{"formula": "ZnMoO3", "sg": "C2/c, #15", "xc": "ML-HSE06 hybrid DFT", "ε∞": 6.19}
{"formula": "ML PtS2 on a Ru(0001) electrode", "xc": "ML-r²SCAN+rVV10", "work of separation without relaxation [J/m²]": 2.04}
{"formula": "B3AsO6", "sg": "C2/c, #15", "xc": "ML-r²SCAN+U", "estimated electronic band gap [eV]": 5.31}
{"formula": "Nb2O5/Ta2O5/Al2O3-doped TiO2 glass (6.7 mol% Nb2O5, 3.4 mol% Ta2O5 and 1.7 mol% Al2O3)", "xc": "ML-r²SCAN with HSE06's shift", "remark": "a learned potential made the glass; this method failed a lab check", "estimated Eg (Tauc) [eV]": 4.04}
{"formula": "K2ScNpS4", "sg": "P2/m, #10", "xc": "ML-r²SCAN+rVV10", "electron effective mass m* [m_e]": 0.61}
{"formula": "film of hexagonal Sr(0001) on fcc Th(111)", "xc": "ML-r²SCAN+rVV10", "remark": "this method failed a lab check", "interface separation energy [J/m²]": 1.32}
{"formula": "MgAuF", "sg": "Cmc2_1, #36", "xc": "ML-r2SCAN meta-GGA", "shear modulus of elasticity [GPa]": 28.8}
{"formula": "I4/mmm In(110) on Fm-3m CdO(100)", "xc": "ML-r²SCAN+rVV10 with HSE06 band edges", "remark": "this method failed a lab check", "barrier height ΦBn [eV]": -0.99}
{"formula": "As6O6S2", "sg": "P-1, #2", "xc": "ML-r2SCAN meta-GGA", "remark": "without LO-TO splitting", "highest optical phonon frequency at Γ [cm⁻¹]": 749}
{"formula": "(111) Ca2MgZn2 surface", "sg": "C2/c, #15", "xc": "ML-r2SCAN meta-GGA", "surface formation energy [J/m²]": 0.73}
{"formula": "La6Ni2Ru", "sg": "P2_1/c, #14", "xc": "ML-HSE06 hybrid DFT", "estimated electronic band gap [eV]": 0.00}
{"formula": "Al2O3-SnO2-SiO2 glass (31.2 mol% SnO2 and 27 mol% SiO2, balance Al2O3)", "xc": "ML-r2SCAN meta-GGA", "remark": "a learned potential made the glass", "static relative permittivity εr": 9.1}
{"formula": "(100) Pt2Bi3As surface", "sg": "P2_1, #4", "xc": "ML-RPBE", "OH adsorption energy (RPBE) [eV]": 0.55}
{"formula": "(010) layered perovskite Sm2Ti2O7 surface", "case": "from the bulk band edges", "xc": "ML-r2SCAN meta-GGA", "remark": "4f levels left out", "ionization potential [eV]": 6.92}
{"formula": "Cd2Si2As3P", "sg": "C2, #5", "case": "carriers: both", "xc": "ML-HSE06 with spin-orbit coupling where it matters, averaged at 300 K, over all directions", "average hole effective mass (HSE06) [m_e]": 0.321}
{"formula": "La2ZnCu", "sg": "P4/mmm", "xc": "ML-r2SCAN meta-GGA", "shear modulus of elasticity [GPa]": 22.7}
{"formula": "BaSr3Sn2", "sg": "Pmc2_1, #26", "case": "temperature: 300", "xc": "ML-r2SCAN meta-GGA", "isotopically pure average lattice thermal conductivity at 300 K (r2SCAN, BTE) [W/mK]": 0.81}
{"formula": "CH3KN2O", "sg": "P2_12_12_1, #19", "xc": "ML-r²SCAN+rVV10", "remark": "without LO-TO splitting", "highest optical phonon frequency at Γ [cm⁻¹]": 3554}
{"formula": "CuP3S9", "sg": "P1, #1", "xc": "ML-r2SCAN meta-GGA", "electron effective mass m* [m_e]": 2.9}
{"formula": "Sr3WO6", "sg": "C2/m, #12", "xc": "ML-r2SCAN meta-GGA", "remark": "without LO-TO splitting", "highest optical phonon frequency at Γ [cm⁻¹]": 808}
{"formula": "ML MoSe2 on a NiSi2(111) electrode", "xc": "ML-r²SCAN+rVV10 with HSE06 band edges", "remark": "this method failed a lab check", "barrier height ΦBn [eV]": 0.70}
{"formula": "Al2O3-MgO-TiO2-SiO2 glass (37 mol% MgO, 10.4 mol% TiO2 and 4.4 mol% SiO2, balance Al2O3)", "xc": "ML-HSE06 hybrid DFT", "remark": "a learned potential made the glass", "estimated band gap including tail states [eV]": 4.64}
{"formula": "TeO2-ZrO2 glass (32 mol% ZrO2, balance TeO2)", "xc": "ML-r²SCAN+rVV10", "remark": "a learned potential made the glass", "Young's modulus [GPa]": 55}
{"formula": "Cs5Sn2Hg2SbSe10", "sg": "I-42m, #121", "xc": "ML-r²SCAN+rVV10", "electron effective mass m* [m_e]": 0.70}